Values estimated by a neural network for materials that may not exist (not simulated directly)

[ML-r2SCAN] monoclinic MnGeOTe (space group #11): ion-clamped dielectric constant (r²SCAN) = 10.3
[ML-HSE06] RbK3Cu12Se8 (space group R-3m), (20-25) surface, from the bulk band edges: IP = 4.71 eV
[ML-r2SCAN] monoclinic Ca4ZnO5 (space group #8): ε(0) = 17.9
[ML-r2SCAN+U] trigonal TlGdSnBr6 (space group #163): predicted bandgap = 2.81 eV
[an ML model of a dielectric-dependent hybrid + spin-orbit coupling] KNbO3/Ba0.5Pb0.5Sn0.25Ti0.75O3 on a (001) SrTiO3 substrate (remark: this method failed a lab check): valence band lineup (first layer measured from the second layer) = -0.79 eV
[ML-r2SCAN+rVV10 with HSE06 band edges] orthorhombic BiVO4(010) covered by hexagonal NbN(10-11) (remark: this method failed a lab check): φBn = 0.31 eV
[ML-r2SCAN+rVV10] orthorhombic Rb2CdSeTe4 (space group #32): E_form = -0.69 eV/atom
[ML-r2SCAN] monoclinic CrGa2O4 (space group #12), temperature: 300: isotopically pure average lattice thermal conductivity at room temperature (r2SCAN, BTE) = 19.8 W/m·K
[ML-r2SCAN with HSE06 band edges] tetragonal CuAl2SbS2 (space group #119), Mg_Al center, optimal growth conditions for forming the defect (remark: further charges may be stable): formation energy (EF = Eg/2) = 1.18 eV
[ML-r2SCAN] orthorhombic Sc6MnIr5 (space group #65): bulk modulus B0 = 156 GPa
[an ML model of a learned potential] a-Ge28As15Sb10Te14Se33 (at.%): mass density = 4.88 g/cm3
[ML-r2SCAN, without spin-orbit coupling, over all directions] trigonal magnesium antimonate (space group #162): conduction-band effective mass = 0.33 m₀
[ML-r2SCAN+U] monoclinic Fe3GeO6 (space group #8): predicted bandgap = 0.91 eV
[ML-r2SCAN+rVV10] Rh(111) on Ta3N5(110) (pseudobrookite structure) (remark: this method failed a lab check): interfacial cleavage energy = 2.27 J/m2
[ML-r2SCAN with HSE06 band edges] CsOK (space group Pnma), S on O's site (remark: further charges may be stable): transition level ε(0/-) measured from the VBM = 3.63 eV
[ML-r2SCAN with HSE06 band edges] orthorhombic BaAl4S7 (space group #31), Er_Ba center (remark: further charges may be stable; 4f levels left out): transition level ε(0/-) measured from the VBM = 3.73 eV